formula	theory	remark	W_sep [J/m2]
Ti₂O₃(01-12) on top of Ru₇B₃(0001)	ML-r2SCAN+rVV10	this method failed a lab check	2.95
BaZrO₃(110) on top of BaS(100)	ML-r2SCAN+rVV10	this method failed a lab check	0.67
I4/mmm SrO2(001) on R-3m RbHoS2(11-20)	ML-r2SCAN+rVV10	this method failed a lab check	0.55
SrTl(110) on top of cubic C(111)	ML-r2SCAN+rVV10	this method failed a lab check	3.23
ScGe(010) on top of La₂SiO₅(010)	ML-r2SCAN+rVV10	this method failed a lab check	1.07
ZnGa₂Se₄(100) on top of SiS₂(010)	ML-r2SCAN+rVV10	this method failed a lab check	0.12
Fm-3m RbH(100) on Fm-3m Cu(111), fit 2	ML-r2SCAN+rVV10	this method failed a lab check	0.99
KZnF₃(100) on top of Li₃P(10-11), coincidence cell 3	ML-r2SCAN+rVV10	this method failed a lab check	1.64
TlI(111) on top of Si₂CN₄(100)	ML-r2SCAN+rVV10	this method failed a lab check	0.57
K₂MgH₄(001) on top of FeAl₆(001)	ML-r2SCAN+rVV10	this method failed a lab check	0.78
P63/mmc MoS2(0001) on Pm-3m LaSn3(100)	ML-r2SCAN+rVV10	this method failed a lab check	0.76
MgI₂(0001) on top of MgPd(111)	ML-r2SCAN+rVV10	this method failed a lab check	0.49
Ta₂B(101) on top of LaMg₃(111)	ML-r2SCAN+rVV10	this method failed a lab check	3.05
InBi(001) on top of LaMg₃(110)	ML-r2SCAN+rVV10	this method failed a lab check	1.23
LiB₃O₅(100) on top of NdAlO₃(11-20)	ML-r2SCAN+rVV10	this method failed a lab check	1.62
SiC₂N₄(111) on top of Cu₂O(111)	ML-r2SCAN+rVV10	this method failed a lab check	1.18
K(100) on top of GaSe(0001) [P6₃/mmc]	ML-r2SCAN+rVV10	this method failed a lab check	0.47
HoHg(110) on top of Ta₂Se₃(10-1)	ML-r2SCAN+rVV10	this method failed a lab check	1.38
Hf(10-11) on top of TiSb₂(101)	ML-r2SCAN+rVV10	this method failed a lab check	3.12
Se(10-10) on top of InGaO₃(11-20), coincidence cell 2	ML-r2SCAN+rVV10	this method failed a lab check	0.47
ZrSi(010) on top of TbHg(111)	ML-r2SCAN+rVV10	this method failed a lab check	2.37
RuAl(110) on top of KErS₂(10-14)	ML-r2SCAN+rVV10	this method failed a lab check	1.32
ZrSi₂(010) on top of CaZrO₃(010)	ML-r2SCAN+rVV10	this method failed a lab check	1.90
TiSe(10-10) on top of NaCl(100)	ML-r2SCAN+rVV10	this method failed a lab check	0.21